Machine-learning estimates, not calculations

orthorhombic Cr₃C₂(001) on rhombohedral Ti₈C₅(011̄2) was studied in ML-predicted r2SCAN+rVV10, where its work of separation equals 4 J m-2.
the interface between Pt(111) and MoO₃(100) was studied in ML-predicted r2SCAN+rVV10 (remark: this method failed a lab check: a work of adhesion's change between two substrates), where its work of separation equals 0.67 J m-2.
Within ML-predicted r2SCAN+rVV10, I4/mmm Pt2Si(112) on Pnma SnS(100) (remark: this method failed a lab check: work of separation) is found to have a work of separation of 1.15 J m-2.
tetragonal NbRu(101) on TaN(101̄0) [P6̄m2] was studied in ML-predicted r2SCAN+rVV10, where its work of separation equals 3.38 J m-2.
Within ML-predicted r2SCAN+rVV10, orthorhombic SrSn(111) on cubic ScAs(100) is found to have a work of separation of 0.93 J m-2.
Within ML-predicted r2SCAN+rVV10, cubic BaSnO₃(110) on tetragonal PtS(101) is found to have a work of separation of 1.14 J m-2.
Within ML-predicted r2SCAN+rVV10, Pmmn Cu3Ge(100) on P63/mmc Ti2AlN(0001) is found to have a work of separation of 4.1 J m-2.
Within ML-predicted r2SCAN+rVV10, cubic FeNi₃(100) on tetragonal MnF₂(100) (remark: this method failed a lab check: work of separation) is found to have a work of separation of 1.08 J m-2.
rhombohedral As(0001) on Cu3Au-type NbIr₃(110) was studied in ML-predicted r2SCAN+rVV10, where its work of separation equals 2.87 J m-2.
Within ML-predicted r2SCAN+rVV10, hexagonal close-packed Lu(0001) on SnSe(100) [Pnma] (remark: this method failed a lab check: work of separation) is found to have a work of separation of 2.01 J m-2.
tetragonal MnPd(110) on fcc Cu(111) was studied in ML-predicted r2SCAN+rVV10, where its work of separation equals 3 J m-2.
full-Heusler Co₂FeAl(100) on cubic Si(100) was studied in ML-predicted r2SCAN+rVV10 (remark: this method failed a lab check: work of separation), where its work of separation equals 5.24 J m-2.
Cmcm SrSn(001) on Fm-3m ZrN(100) was studied in ML-predicted r2SCAN+rVV10, where its work of separation equals 1.14 J m-2.
Within ML-predicted r2SCAN+rVV10, hexagonal SrAg₅(112̄1) on rhombohedral Ga₂O₃(011̄2) (remark: this method failed a lab check: work of separation) is found to have a work of separation of 1.41 J m-2.
Within ML-predicted r2SCAN+rVV10, orthorhombic Cu₂GeTe₃(010) on hexagonal Hf(101̄1) is found to have a work of separation of 2.47 J m-2.
Within ML-predicted r2SCAN+rVV10, Cmcm AgCuS(001) on R-3 BiI3(0001) is found to have a work of separation of 0.3 J m-2.